A fitted model's guesses for possibly hypothetical materials (not calculations).

ML-DFT-r2SCAN gives Ta13W6Pb (I4/mmm) an estimated VBM–CBM gap of 0.00 eV.
ML-r2SCAN+rVV10 predicts that C11H11BrP2O2S (P-1) has an estimated VBM–CBM gap of 3.58 eV.
ML-DFT-r2SCAN predicts that Y5CrGe2 (Cm) has an estimated VBM–CBM gap of 0.00 eV.
ML-DFT-r2SCAN predicts that YV8O6 (P2/m) has an estimated VBM–CBM gap of 0.00 eV.
ML-DFT-r2SCAN gives Y3Ge (I4/mmm) an estimated VBM–CBM gap of 0.00 eV.
ML-DFT-r2SCAN predicts that Sr2AlGa (Fm-3m) has an estimated VBM–CBM gap of 0.00 eV.
ML-r2SCAN+U gives Cu2Ge3O8 (C2/m) an estimated VBM–CBM gap of 2.09 eV.
ML-DFT-r2SCAN gives Na2Ga2SiSe6 (Fdd2) an estimated VBM–CBM gap of 2.65 eV.